Machine-learning estimates for known or invented materials

formula; space group; system; theory; remark; result
Fe₁₁Ca₇Sr₁₄Ge₁₉; P4/mbm, tetragonal; -; ML-DFT (r2SCAN); -; net spin moment 0.001 μB/atom
Tl₂Mg₈Li₂₀O₁₉; P4₂/nmc, tetragonal; -; ML-r²SCAN shifted to the HSE06 gap+SOC; -; predicted optical absorption onset relative to Eg 0.179 eV
V₃ThO₈; Cm, monoclinic; -; ML-r²SCAN+U; -; vibrational free energy F_vib at T = 298 K 43 meV/atom
ordered Mg₀.₂₅Hg₀.₂₅Zn₀.₅S; I4̄2m, tetragonal; -; ML-r²SCAN+rVV10 shifted to the HSE06 gap; -; refractive index for 589 nm light polarised normal to the c axis 2.47
Li₂PtO₆H₆; P3̄, trigonal; -; ML-r²SCAN+rVV10; -; tensile modulus 77 GPa
Nb₂Rb₃Cl₉; P6₃/mmc, hexagonal; -; ML-r²SCAN+rVV10 shifted to the HSE06 gap; -; birefringence in the long-wavelength limit 0.234
Sr₅Bi₂O₁₁; C2/c, monoclinic; -; ML-DFT (r2SCAN); -; Poisson ratio (ν) 0.304
Ti₄Hf₂Gd₂Yb₄O₂₁; Pmm2, orthorhombic; -; ML-DFT (r2SCAN); -; predicted volume deformation potential of the band gap aV -1.15 eV
Ni₂V₂La; I4/mmm, tetragonal; -; ML-DFT (r2SCAN); -; Fermi-level density of states g(EF) in the presence of SOC 0.81 per eV per atom
Zn5CdTeSe5; R3; -; ML-DFT (r2SCAN); -; VB1–VB2 splitting 0.000 eV
Cmcm ZrSi2(010) on F-43m GaAs(100); -; -; ML-r²SCAN+rVV10; -; minimum distance across the interface d_min 2.54 Å
NbAgF₆; P1̄, triclinic; -; ML-r²SCAN+U+rVV10; -; zero-point energy 47.3 meV/atom
Au₅Pt₂Ba; Immm, orthorhombic; -; ML-DFT (r2SCAN); -; ε″ (interband, 3 eV) 10.6
Y2SiO5; P21/c; Zr on Y's site, in the growth that favours it most; ML-r²SCAN with HSE06 band edges; further charges may be stable; formation energy at the VBM for charge state 0 1.57 eV
P63/mmc Ta2AlC(0001) on Pm-3n V3Sn(100); -; -; ML-r²SCAN+rVV10; -; Φ(film) − Φ(substrate) 1.16 eV
Na3Ni2GaO6; C2/m; -; ML-r²SCAN+U; -; atomic volume 9.95 A^3/atom
CoLaF₇; P2₁/c, monoclinic; at 300 kelvin; ML-r²SCAN+U; -; κ-weighted median phonon relaxation time 5.6 ps
Nb₂Te₂Se; P2₁/m, monoclinic; -; ML-r²SCAN+rVV10; -; cohesive energy of the solid 4.88 eV per atom
Au₂Mo; I4/mmm, tetragonal; neutral vacancy on the Mo sublattice (V_Mo), under molybdenum-rich conditions; ML-DFT (r2SCAN); -; energy of formation with atoms fixed at their unrelaxed positions 1.30 eV
InBi₂K₃S₆; C2/m, monoclinic; -; ML-r²SCAN shifted to the HSE06 gap; -; real part of the complex refractive index at 589 nm 2.83
MgZnAsSe₅H; Pnma, orthorhombic; -; ML-r²SCAN shifted to the HSE06 gap; -; predicted optical absorption onset relative to Eg 0.258 eV
Ni₅Fe₅NbZrSb₂; P4/mmm, tetragonal; -; ML-DFT (r2SCAN); -; ε″ (interband, 1 eV) 40.7
Co₃NiAgO₈; C2/m, monoclinic; -; ML-r²SCAN+U; -; valence-band separation Ev1 − Ev2 within the VBM spin channel 0.123 eV
Cs5InCl6; C2/m; -; ML-r²SCAN+SOC; -; k-linear conduction-band spin-splitting coefficient 0.0000 eV Å